Q: What does ML-r2SCAN+rVV10 give for amorphous Hf32P14Te54 (remark: a learned potential made the glass)?
A: The Young's modulus is 37 GPa.

Task: estimate the ML-r2SCAN+rVV10 result for amorphous Sn88Si12 oxide (remark: a learned potential made the glass).
Answer: Young's modulus 116 GPa

Task: estimate the ML-r2SCAN+rVV10 result for amorphous 57.3SiO₂-30.3MgO-12.4Y₂O₃ (mol%) (remark: a learned potential made the glass).
Answer: Young's modulus 94 GPa

Q: What does ML-r2SCAN+rVV10 give for amorphous Hf40Al25In19Si16 oxide (remark: a learned potential made the glass)?
A: The Young's modulus is 125 GPa.

Q: What does ML-r2SCAN+rVV10 give for amorphous C₈₄H₁₆ (2.521 g/cm3) (remark: a learned potential made the glass)?
A: The Young's modulus is 390 GPa.

Task: estimate the ML-r2SCAN+rVV10 result for amorphous 42.9In₂O₃-32.9ZnO-12.9GeO₂-11.4SnO₂ (mol%) (remark: a learned potential made the glass).
Answer: Young's modulus 104 GPa

Task: estimate the ML-r2SCAN+rVV10 result for amorphous B76K13Cr11 oxide (remark: a learned potential made the glass).
Answer: Young's modulus 33 GPa

Task: estimate the ML-r2SCAN+rVV10 result for amorphous 76In₂O₃-9.6Al₂O₃-6.7Ga₂O₃-7.7SnO₂ (mol%) (remark: a learned potential made the glass).
Answer: Young's modulus 112 GPa

Q: What does ML-r2SCAN+rVV10 give for amorphous Ga₂₄Si₁₁S₅₉Se₆ (remark: a learned potential made the glass)?
A: The Young's modulus is 26 GPa.

Task: estimate the ML-r2SCAN+rVV10 result for amorphous Te53In12Se35 (remark: a learned potential made the glass).
Answer: Young's modulus 21 GPa

Task: estimate the ML-r2SCAN+rVV10 result for amorphous 63.4SiO₂-27.3MgO-9.3B₂O₃ (mol%) (remark: a learned potential made the glass).
Answer: Young's modulus 68 GPa

Task: estimate the ML-r²SCAN result for amorphous B₆₄Co₃₆ (remark: a learned potential made the glass; the modulus is about 15% above a fully relaxed glass's).
Answer: Young's modulus 234 GPa

Q: What does ML-r²SCAN give for amorphous Zr53N32Ti15 (remark: a learned potential made the glass; the modulus is about 15% above a fully relaxed glass's)?
A: The Young's modulus is 151 GPa.

Q: What does ML-r2SCAN+rVV10 give for amorphous 59.8SnO₂-14.9In₂O₃-25.3WO₃ (mol%) (remark: a learned potential made the glass)?
A: The Young's modulus is 100 GPa.

Task: estimate the ML-r2SCAN+rVV10 result for amorphous 49.7SrO-44.4TiO₂-5.8Ta₂O₅ (mol%) (remark: a learned potential made the glass).
Answer: Young's modulus 74 GPa

Task: estimate the ML-r2SCAN+rVV10 result for amorphous 37.9La₂O₃-37.2HfO₂-24.8GeO₂ (mol%) (remark: a learned potential made the glass).
Answer: Young's modulus 92 GPa

Task: estimate the ML-r2SCAN+rVV10 result for amorphous Si₅₄B₁₆C₃₀ (2.551 g/cm3) (remark: a learned potential made the glass).
Answer: Young's modulus 191 GPa

Task: estimate the ML-r2SCAN+rVV10 result for amorphous Zn60Ga33Mg7 oxide (remark: a learned potential made the glass).
Answer: Young's modulus 95 GPa

Q: What does ML-r²SCAN give for W₅₈Ir₃₁Pt₁₁ glass (remark: a learned potential made the glass; the modulus is about 15% above a fully relaxed glass's)?
A: The Young's modulus is 215 GPa.

Task: estimate the ML-r2SCAN+rVV10 result for amorphous 25B₂O₃-40HfO₂-35SiO₂ (mol%) (remark: a learned potential made the glass).
Answer: Young's modulus 67 GPa

Q: What does ML-r2SCAN+rVV10 give for amorphous Ti36Ga23Se41 (remark: a learned potential made the glass)?
A: The Young's modulus is 67 GPa.

Task: estimate the ML-r2SCAN+rVV10 result for amorphous Si₀.₇₆B₀.₂₄O₁.₁₀₂N₀.₅₁₉ (remark: a learned potential made the glass).
Answer: Young's modulus 99 GPa

Q: What does ML-r²SCAN give for Co₃₄Fe₅₂P₁₄ glass (remark: a learned potential made the glass; the modulus is about 15% above a fully relaxed glass's)?
A: The Young's modulus is 154 GPa.

Task: estimate the ML-r2SCAN+rVV10 result for amorphous In15Ga4Te81 (remark: a learned potential made the glass).
Answer: Young's modulus 22 GPa